formula, symmetry, theory, result
rhombohedral ZnNi₈Zr₃, "R3m, #160", ML-r2SCAN, reflectance at a wavelength of 450 nm 54.5 %
triclinic VTa₂Mg₁₂Te₁₂Se₁₂, "P-1, #2", ML-r2SCAN+rVV10, d(log moment)/d(log volume) 0.18